# Machine-learning estimates for real and hypothetical materials (not first-principles results)

ML-r2SCAN+rVV10 gives monolayer PbI2 on AuIn2(111) a unrelaxed work of separation of 0.25 J/m².
ML-r2SCAN+rVV10 predicts that the Au(110)–1L-antimonene interface has a unrelaxed work of separation of 1.13 J/m².
ML-r2SCAN+rVV10 predicts that monolayer BiOCl on Tl(10-10) has a unrelaxed work of separation of 0.30 J/m².
ML-r2SCAN+rVV10 gives the Pt₃Sn(111)–1L-PtTe₂ interface a unrelaxed work of separation of 1.41 J/m².
ML-r2SCAN+rVV10 gives monolayer WSi2N4 on IrO2(110) a unrelaxed work of separation of 0.55 J/m².
ML-r2SCAN+rVV10 gives the Tl(101̄0)–1L-Bi₂Se₃ interface a unrelaxed work of separation of 0.49 J/m².
ML-r2SCAN+rVV10 gives the Pd(100)–1L-WSi₂N₄ interface a unrelaxed work of separation of 0.71 J/m².
ML-r2SCAN+rVV10 gives monolayer SnS on Ru(0001) a unrelaxed work of separation of 2.34 J/m².
ML-r2SCAN+rVV10 gives the Ni(111)–1L-SnS interface a unrelaxed work of separation of 1.68 J/m².
ML-r2SCAN+rVV10 gives monolayer WSSe (S side down) on TiC(100) a unrelaxed work of separation of 0.43 J/m².
ML-r2SCAN+rVV10 gives monolayer ZrS3 on Mo(110) a unrelaxed work of separation of 4.97 J/m².
ML-r2SCAN+rVV10 gives the Fe(110)–1L-PtS₂ interface a unrelaxed work of separation of 2.03 J/m².
ML-r2SCAN+rVV10 gives the Hf(0001)–1L-GaSe interface a unrelaxed work of separation of 4.26 J/m².
ML-r2SCAN+rVV10 predicts that the WSi₂(110)–1L-WS₂ interface has a unrelaxed work of separation of 0.69 J/m².
ML-r2SCAN+rVV10 gives the Al(111)–1L-Bi₂Se₃ interface a unrelaxed work of separation of 0.49 J/m².
ML-r2SCAN+rVV10 gives monolayer PbI2 on NbS2 a unrelaxed work of separation of 0.20 J/m².